All values below are estimates from a machine-learned model of what the named method would give, not calculations or measurements. Some random noise has been added.

At the ML-estimated HSE06 level, the pair binding energy for a pair of adjacent defects in In2O3 comprising a single N interstitial and an extra Ti atom between lattice sites (remark: all defects neutral) is 4.79 eV.
The ML-estimated r2SCAN prediction for the segregation energy per atom (most stable interface position minus a position inside the semiconductor) of B at a site normally held by Si in the interfacial region of Nb3Rh/Si(110) (remark: an idealized interface) is -0.9 eV.
[ML-estimated r2SCAN] The interfacial dopant segregation energy for YPd3 on Si(001) with interstitial Mo at the interface (remark: an idealized interface) is about -2.0 eV.
We consider a pair of adjacent defects in SiGe comprising interstitial Zr and a single Br atom replacing Si, for which the ML-estimated HSE06 neutral binding energy (referenced to the two isolated neutral defects, positive if pairing is favoured) is 2.4 eV.
Evaluating the interstitial detachment energy (cost of moving the added interstitial far from the cluster, all species neutral) for an extra Zn atom between lattice sites trapped by a vacant site bordered by two Bi in substitutional positions in Si (Fd-3m) with ML-estimated HSE06 gives 3.92 eV.
For the neutral binding energy (referenced to the two isolated neutral defects, positive if pairing is favoured) for the Br-on-Si substitution next to an extra Mo atom between lattice sites in Si, the ML-estimated HSE06 value is 1.57 eV.
The ML-estimated HSE06 result for the pair binding energy of a pair of adjacent defects in germanium comprising Cr at an interstitial site and substitutional W (remark: all defects neutral) is 2.2 eV.
The value we adopt for the ML-estimated HSE06 pair stabilization energy (energy saved by combining two neutral defects into a neutral complex) of the Pd-on-Ge substitution directly beside the Sc_i defect in SiGe, ordered as zinc blende (the real alloy is random) is 2.10 eV.
Here the binding energy (separated minus paired, all defects neutral) for substitutional Al and an extra Zr atom between lattice sites side by side in germanium is given by ML-estimated HSE06 as 1.28 eV.
Property: dopant segregation energy (positive if the dopant prefers the semiconductor interior to every interface site); system: Mg at a site normally held by Ge at the Ca5Si3/Ge(111) interface (remark: an idealized interface); ML-estimated r2SCAN value: -0.8 eV.
[ML-estimated HSE06] The full dissociation energy (cost of separating the cluster into a vacancy and individual dopants, all neutral) for a cluster of two Se and two In substituted next to a vacancy in silicon is 8.5 eV.
According to ML-estimated r2SCAN+rVV10, the work of adhesion (energy per area to part the interface into relaxed surfaces, leaving the impurity where the energy is lower) for the interface between Tl(0001) and NbB(111) (CrB structure) containing N at 1/2 monolayer coverage (remark: this method has passed no lab check, and failed one on pairs that react) equals about 1.10 J/m2.
Turning to the In(101)-on-C40-type NbSi2(0001) interface carrying 1.11 ML of N (remark: not checked against measurements), the ML-estimated r2SCAN relaxed work of adhesion amounts to 0.67 J/m2.
